Ba2Fe2O5 (Imma) was studied in ML-r2SCAN+U and HSE06, where its refractive index equals 2.17. Ag3YSc2O9 (P-6c2, #188) was studied in ML-r2SCAN+U, where its Poisson ratio equals 0.350. Within ML-r2SCAN, Zr4Pd2ZnGa (R-3m, #166) is found to have an average volume per atom of 18.6 A^3/atom. Within ML-r2SCAN+rVV10 with HSE06 band edges, an As_Sb center in chalcopyrite ZnSnSb2 (at the chemical potential limit most favorable to the defect) (remark: further charges may be stable) is found to have an E_f(q = 0, EF = E_VBM) of 0.10 eV. HfPd3 on Si(111) was studied in ML-r2SCAN with HSE06 band edges (remark: this method failed a lab check), where its ΦBp equals 0.53 eV. MnPd15Zn4 (P4/mmm, #123) was studied in ML-r2SCAN, where its reflectance at 450 nm equals 59.6 %. Within ML-r2SCAN, Sr21Er7CrAs7O24 (P63/mmc) (at 300 K) is found to have a frequency ω at which the normalized cumulative κL reaches 90% of 173 1/cm. Ag8Al7MoF32 (P-1, #2) was studied in ML-r2SCAN, where its minimum lattice thermal conductivity equals 0.94 W m⁻¹ K⁻¹. Within ML-r2SCAN+rVV10, Na2SrHg2Te2Se4 (P4_2/m, #84) is found to have a VB1–VB2 splitting of 0.005 eV. NaBaCrF6 (P2_1/c, #14) was studied in ML-r2SCAN+U, where its predicted smallest direct gap equals 4.25 eV. Within ML-r2SCAN, Mn4RhPt (P4/mmm, #123) is found to have a saturation magnetisation μ_0M_s of 0.007 T. TaNb2Se6 (C2/m) was studied in ML-r2SCAN+rVV10, where its absorption cross section per unit volume of a small sphere in water from 700 to 1350 nm equals 6.64 μm²/μm³. GeIn3F (Pbam, #55) was studied in ML-r2SCAN+rVV10, where its R_min at the reflectivity dip equals 53.4 %. La2Ho2Zr2MnCdO12 (R3m) was studied in ML-HSE06, where its normal-incidence reflectivity from ε∞ equals 0.116. RhSbSe (P2_13, #198) was studied in ML-r2SCAN, where its linear pressure coefficient of Eg equals 7 meV/GPa. amorphous (In2O3)0.923(SiO2)0.077 was studied in ML-r2SCAN+rVV10 (remark: a learned potential made the glass), where its mean cation coordination number equals 5.55.